ML estimates for real and hypothetical materials.

compound, symmetry, system, functional, remark, result
ordered In0.25Ga0.75Sb, "P-43m, #215", "V_In[0] center, indium chemical potential at its upper limit", ML-r2SCAN, -, defect formation energy 2.26 eV
orthorhombic Mo2C(101) on rhombohedral Sb2Te3(0001), -, -, ML-r²SCAN+rVV10 with HSE06 band edges, this method failed a lab check, barrier height ΦBn -0.08 eV
cubic AlAs(110) on a tetragonal BaHBr(001) substrate, -, -, ML-r²SCAN+rVV10, this method failed a lab check, ideal work of separation (W_sep) 0.22 J m-2
Ba2VBr6, P21/c, -, ML-HSE06, -, estimated band gap 4.16 eV
calcium nickel sulfide CaNiS2, "P4/nmm, #129", (001) face, ML-r2SCAN, -, surface energy γ 0.39 J m-2
"tetragonal TiAl(101) on orthorhombic PbO(100), fit 2", -, -, ML-r²SCAN+rVV10 with HSE06 band edges, this method failed a lab check, barrier height ΦBn 0.63 eV
Lu3Si5 on diamond(001), -, -, ML-r²SCAN with HSE06 band edges, this method failed a lab check, barrier height ΦBn 4.35 eV
titanium ruthenium silicide Ti2Ru3Si4, "P2_1/c, #14", -, ML-r2SCAN, -, plasma frequency 1.88 eV
CoSi2 on InP(001), -, -, ML-r2SCAN, -, interface energy per unit area 1.45 J m-2
sodium niobium selenide NaNbSe2, "P6_3/mmc, #194", -, ML-r2SCAN, -, estimated band gap 0.78 eV
manganese molybdenum platinum oxide Mn3MoPtO11, "Pm, #6", T = 300 K, ML-r²SCAN+U+rVV10, -, κ_lat without phonon-isotope scattering 31.2 W/(m K)
crystalline Nb3ScC4 on amorphous Al2O3 with 2 O/nm² between them, -, -, ML-r2SCAN, a learned potential made the glass; this method failed a lab check, effective work function (EWF) 3.75 eV
Immm V3B4(001) on C2/c Ba2ZnO3(001), -, -, ML-r²SCAN+rVV10 with HSE06 band edges, this method failed a lab check, barrier height ΦBn 0.78 eV
amorphous Si47Y33La20 oxide, -, -, ML-r²SCAN with HSE06's shift, a learned potential made the glass; this method failed a lab check, estimated Eg (Tauc) 6.25 eV
orthorhombic Na2PtO2(010) on a hexagonal Si3N4(10-10) substrate, -, -, ML-r²SCAN+rVV10, this method failed a lab check, ideal work of separation (W_sep) 2.12 J m-2
CaMg8Tc(CN2)10, "P-3m1, #164", -, "ML-r²SCAN, quasi-harmonic to first order", -, mean linear thermal expansion coefficient at room temperature from r2SCAN 9.4 ppm/K